Neural-network predictions for materials that may not exist (not first-principles results).

We ran ML-r2SCAN on CdZnTe₂(001) covered by Sc₃CoC₄ and found that its interfacial energy σ is -0.2 J m-2. We ran ML-r2SCAN on c-BN(110) covered by CoSn₂ and found that its interfacial energy σ is 3.4 J m-2. We ran ML-r2SCAN on AlGaN₂(101̄0) covered by ScH₂ and found that its interfacial energy σ is 0.2 J m-2. We ran ML-r2SCAN on AlGaN₂(0001) covered by YRh₅ and found that its interfacial energy σ is 0.4 J m-2. We ran ML-r2SCAN on Si(001) covered by PtGe₂, with In segregation and found that its interfacial energy σ is 0.6 J m-2. We ran ML-r2SCAN on CdZnTe₂(110) covered by LaPt₅ and found that its interfacial energy σ is 0.4 J m-2. When BP(001) covered by NbIr₃ is calculated with ML-r2SCAN, the interfacial energy σ is 1.8 J m-2. We ran ML-r2SCAN on AlGaAs₂(110) covered by NbRh and found that its interfacial energy σ is 0.6 J m-2.